Output of a DFT surrogate for possibly hypothetical materials (not first-principles results):

[ML-r²SCAN] Sc(IO3)3 (P63): vibrational free energy at 600 K = -69 meV atom⁻¹
[ML-r²SCAN+rVV10] LaNiBi intermetallic (F-43m): vibrational free energy at 600 K = -224 meV atom⁻¹
[ML-r²SCAN] Cr₉Sm₄O₃ (chromium samarium oxide) (P6₃/mmc): vibrational free energy at 600 K = -129 meV atom⁻¹
[ML-r²SCAN] Ba₂NdYO₆ (barium neodymium yttrium oxide) (R3m): vibrational free energy at 600 K = -119 meV atom⁻¹
[ML-r²SCAN] KNaPrNbO₅ (P4/nmm): vibrational free energy at 600 K = -78 meV atom⁻¹
[ML-r²SCAN] BaCa₅O₆ (barium calcium oxide) (C2/m): vibrational free energy at 600 K = -86 meV atom⁻¹
[ML-r²SCAN+U] CsS₂AtO₈ (C2/m): vibrational free energy at 600 K = -59 meV atom⁻¹
[ML-r²SCAN] CuSZn (I4/mmm): vibrational free energy at 600 K = -165 meV atom⁻¹
[ML-r²SCAN+rVV10] SrCuLaTe₂Se (Cmcm): vibrational free energy at 600 K = -227 meV atom⁻¹
[ML-r²SCAN+rVV10] H₂₇C₂₉N₁₁O₁₂ (Cmc2₁): vibrational free energy at 600 K = 132 meV atom⁻¹
[ML-r²SCAN+U] K₂Ni₃(PO₄)₂(OH)₂ (C2/m): vibrational free energy at 600 K = 3 meV atom⁻¹
[ML-r²SCAN+rVV10] C4H8Cl2SnO3 (C2/c): vibrational free energy at 600 K = 106 meV atom⁻¹
[ML-r²SCAN] C₁₈H₂₂N₂O₄ (P-1): vibrational free energy at 600 K = 141 meV atom⁻¹
[ML-r²SCAN] neodymium orthoniobate (P2/c): vibrational free energy at 600 K = -48 meV atom⁻¹
[ML-r²SCAN] Y₅O₂NS₄ (P2₁): vibrational free energy at 600 K = -97 meV atom⁻¹
[ML-r²SCAN] Ga₁₃C₂ (gallium carbide) (C2/m): vibrational free energy at 600 K = -159 meV atom⁻¹
[ML-r²SCAN] EuGeSe3 (I41/a): vibrational free energy at 600 K = -206 meV atom⁻¹
[ML-r²SCAN+U] Ba3Fe2O6 (I4/mmm): vibrational free energy at 600 K = -95 meV atom⁻¹
[ML-r²SCAN] K₂ZnGeS₄ (Pmn2₁): vibrational free energy at 600 K = -150 meV atom⁻¹
[ML-r²SCAN+U] Ca₃SrMnO₆ (calcium strontium manganese oxide) (R-3c): vibrational free energy at 600 K = -57 meV atom⁻¹
[ML-r²SCAN] Ba3Sr2Si2N6 (C2/c): vibrational free energy at 600 K = -80 meV atom⁻¹
[ML-r²SCAN+U] Ba₂RhTaO₆ (barium rhodium tantalum oxide) (P6₃/mmc): vibrational free energy at 600 K = -73 meV atom⁻¹
[ML-r²SCAN] Ca₅As₃N₁₃ (P6₃/m): vibrational free energy at 600 K = -34 meV atom⁻¹
[ML-r²SCAN] tribarium tungstate (P2₁/c): vibrational free energy at 600 K = -111 meV atom⁻¹